Properties predicted by machine learning for known or invented materials.

crystal; space group; method; highest polar longitudinal frequency [cm-1]
monoclinic MnY₂Se₄; C2/m, no. 12; ML-r2SCAN and PBEsol+U; 246